Approximate values: calculated results with some random noise added.

When diffusion of interstitial Sb in Ga₂O₃ (C2/m, β-phase, charge state +3) is treated with approximate r2SCAN meta-GGA, the migration energy along [0 1 0] is 1.66 eV.
Result for diffusion of interstitial Ga in Y₃Al₅O₁₂ (Ia3̄d, garnet, charge state +1), approximate r2SCAN meta-GGA level, barrier to long-range migration in three dimensions: about 0.27 eV.
Approximate r2SCAN meta-GGA puts the barrier to long-range migration in three dimensions for diffusion of the Sn_Ag-V_Ag complex in Ag (Fm3̄m, fcc) at about 1.0 eV.
Approximate r2SCAN meta-GGA puts the barrier to long-range migration in three dimensions for Zn migration by the vacancy mechanism in Cu (Fm-3m, fcc, on Cu's site, paired with a vacancy of Cu) at about 1.2 eV.
The approximate HSE06 hybrid DFT result for the energy barrier for migration within the (0 0 1) plane of La migration by the interstitial mechanism in AlN (P63mc, wurtzite, charge +3) (remark: In r2SCAN a form with the displaced host atom further from the guest, or the host further rearranged, lies up to 1.0 eV below the lowest compact form) is 2.18 eV.
